crystal, symmetry, functional, imaginary dielectric function ε_2 (interband only) at 5 eV
ZrAlGa3Fe4, P-3m1, ML-r2SCAN meta-GGA, 11
AlZn6La2, P-3m1, ML-r2SCAN meta-GGA, 6.9
Cu4ZrMg, F-43m, ML-r2SCAN meta-GGA, 7.3
Al5PtZr, P4/mmm, ML-r2SCAN meta-GGA, 11
Pd9WMg2, P4/mmm, ML-r2SCAN meta-GGA, 5.7
Ti8Cu3Sb3W2, P4/mmm, ML-r2SCAN meta-GGA, 11
Pt3GaGe2, Pmc21, ML-r2SCAN meta-GGA, 10
GaZn2Rh4Zr, P4/mmm, ML-r2SCAN meta-GGA, 9
TiCu3Ag2Sn12Pd6, Amm2, ML-r2SCAN+rVV10, 6.4
Ag2Rb3Br7, I4/mmm, ML-r2SCAN+rVV10, 0.64
NbV4C4, I4/m, ML-r2SCAN meta-GGA, 11
CdRhBa, C2/m, ML-r2SCAN meta-GGA, 3.6
AsRh4Zn8, I4/mmm, ML-r2SCAN meta-GGA, 8.3
InGeS2, R-3m, ML-r2SCAN meta-GGA, 8.0
NiLaTe2, Amm2, ML-r2SCAN+rVV10, 9
CaGe2Zn10, Fmmm, ML-r2SCAN meta-GGA, 3.9
Pr2Rh3Ge, R-3m, ML-r2SCAN meta-GGA, 9
Rh14Ru2Pd14ScLu, Cmcm, ML-r2SCAN meta-GGA, 5.3
Bi2ZrCo3, P-3m1, ML-r2SCAN meta-GGA, 10
HfSi2RhN4, P2/m, ML-r2SCAN meta-GGA, 4.7
GaNiBi4, P4/mcc, ML-r2SCAN meta-GGA, 5.5
Ba4Cu8NiSn6Pd, P-1, ML-r2SCAN meta-GGA, 6.2
Cu2InLa2, C2/m, ML-r2SCAN meta-GGA, 6.7
Al2TiSe, I4/mmm, ML-r2SCAN meta-GGA, 11